In place of calculations or measurements, all entries below give a machine-learned model's estimate of what the named method would yield. Some random noise has been added.

Within the estimated r²SCAN approximation, the interface segregation energy (lowest-energy interface site minus semiconductor bulk site) for a single tin atom replacing Si where YC2 meets Si(110) (remark: an idealized interface) takes the value -0.46 eV.
According to estimated r2SCAN+rVV10, the work of separation (relaxed separated slabs minus the joined interface, per unit area, with the impurity on its preferred side) for Au(111) on Ti-terminated aluminium diboride-type TiB2(0001) with 14.4 atoms of carbon per square nanometre trapped beneath the film (remark: this method has passed no lab check, and failed one on pairs that react) equals 1.19 J m⁻².
The entry for Te_F–Ptᵢ in cubic calcium fluoride records the estimated HSE binding energy (positive if they attract) (between neutral defects) as 6.9 eV.
Going by estimated HSE, the pair binding energy for neutral defects (energy released on pairing) for the Br_{N}–Bi_{N} pair in GaN should be about -0.1 eV.
Our estimated r²SCAN estimate of the best-site segregation energy for an interstitial oxygen atom at the plane of contact between Er and Si(100) (remark: an idealized interface) is -3.4 eV.
At the estimated r²SCAN level, the interfacial work of separation (both surfaces relaxed, impurity retained by the one that binds it more strongly) for δ-MoN-type MoN(10-10) coated with Ru(0001), with chlorine impurities at 1.2e15 cm⁻² at the boundary (remark: not checked against measurements) is 2.32 J m⁻².
Using estimated HSE, we find that the interstitial binding energy (relative to the existing neutral cluster and a distant neutral interstitial, positive if bound) for interstitial silver added to a complex of one vacancy and three Al on adjoining lattice sites in diamond-cubic Ge (Fd-3m) is 3.48 eV.
Next is the N(i)-V(S) complex in 2H-molybdenum disulfide, where estimated HSE puts the binding energy Eb (isolated defects minus complex) for neutral defects at about 4.4 eV.
For Ca on Si's site next to interstitial Ru in zinc-blende SiGe (F-43m, an ordered alloy), we find the estimated HSE E$_{bind}$ for neutral pair from neutral constituents (> 0 is attractive) to be 2.29 eV.
Applied to Pt incorporated on the La sublattice adjacent to interstitial B in A-La2O3, estimated HSE gives the pair binding energy for neutral pair from neutral constituents (> 0 is attractive) as 4.1 eV.
The table lists the estimated HSE association energy (neutral defects, positive if bound) for Sb on Ge's site next to Sc on Si's site in zinc-blende SiGe (F-43m, an ordered alloy) as 1.68 eV.
With exchange and correlation described by estimated r2SCAN+rVV10, the film-substrate work of separation (including relaxation, with the impurity remaining on the surface where it is more stable) for Pd(111) bonded to Hf-terminated orthorhombic perovskite-type SrHfO3(101) with an amount of phosphorus equivalent to 3/4 ML in between (remark: this method failed a lab check: a work of adhesion's change between two substrates) is about 0.4 J m⁻².
Estimated r2SCAN+rVV10 relaxed work of separation for a film of Ag(111) on B-terminated CuAl2-type W2B(001) with sulfur at a coverage of 0.85 ML at the interface (remark: this method has passed no lab check, and failed one on pairs that react): about 0.8 J m⁻².
